These calculated values have been blurred a little, so none is exact

{"compound": "cubic diamond (carbon)", "system": "Ge–vacancy defect pair (Ge(C)–V(C))", "method": "approximate HSE06", "complex binding energy (positive = bound) for E_F at the CBM [eV]": 8.31}
{"compound": "zinc-blende SiGe", "space_group": "F-43m", "system": "Sb on Si's site next to Sb on Si's site, an ordered alloy", "method": "approximate HSE06", "complex binding energy (positive = bound) for E_F at the VBM [eV]": -0.33}
{"compound": "anatase titania", "space_group": "#141", "system": "Mg–Mg defect pair (Mg(Ti)–Mg(Ti))", "method": "approximate HSE06", "remark": "the host may rearrange around Mg_Ti–Mg_Ti(0)", "complex binding energy (positive = bound) for neutral defects [eV]": 0.95}
{"compound": "β-Ga2O3", "space_group": "C2/m", "system": "F on O's site next to Ti on Ga's site", "method": "approximate HSE06", "complex binding energy (positive = bound) for F(O) (q = +1) + Ti(Ga) (q = +1) ⇌ (F(O)-Ti(Ga)) (q = +2) [eV]": -0.47}
{"compound": "HfZrO4", "space_group": "Pc", "system": "Mg on Hf's site next to Ti on Hf's site, an ordered alloy", "method": "approximate HSE06", "charge-state transition level (0/2-) referenced to the VBM [eV]": 1.12}
{"compound": "tungstenite (tungsten disulphide)", "space_group": "#194", "system": "vacancy–vacancy defect pair (V(S)–V(S))", "method": "approximate HSE06", "complex binding energy (positive = bound) for neutral defects [eV]": 0.13}
{"compound": "zircon (ZrSiO4)", "system": "F–N defect pair (F(O)–N(O))", "method": "approximate HSE06", "remark": "F_O–N_O(+5) may not be converged; the host may rearrange around F_O–N_O(+5)", "charge-state transition level (5+/2+) under the CBM [eV]": 5.8}
{"compound": "monoclinic hafnia", "space_group": "#14", "system": "C–H defect pair (C(O)–H(i))", "method": "approximate HSE06", "charge-state transition level (3+/+) referenced to the VBM [eV]": 2.62}
{"compound": "α-gallium(III) nitride", "system": "Al–B defect pair (Al(Ga)–B(Ga))", "method": "approximate HSE06", "complex binding energy (positive = bound) for Al(Ga) (q = 0) + B(Ga) (q = 0) ⇌ (Al(Ga)-B(Ga)) (q = 0) [eV]": -0.43}
{"compound": "cubic Sc2O3", "space_group": "Ia-3", "system": "Al on Sc's site next to N on O's site", "method": "approximate HSE06", "charge-state transition level (2+/0) referenced to the VBM [eV]": 2.11}
{"compound": "2H-tungsten diselenide", "system": "Mo–O defect pair (Mo(W)–O(Se))", "method": "approximate HSE06", "complex binding energy (positive = bound) for neutral defects [eV]": -0.16}
{"compound": "monoclinic InGaZnO4 (IGZO)", "space_group": "#10", "system": "N–Zn defect pair (N(O)–Zn(Ga)), alloy with ordered site occupancy", "method": "approximate HSE06", "remark": "the host may rearrange around N_O–Zn_Ga(+4); N_O–Zn_Ga(+4) may not be converged; N_O–Zn_Ga(+3) may not be converged", "charge-state transition level (4+/3+) under the CBM [eV]": 2.68}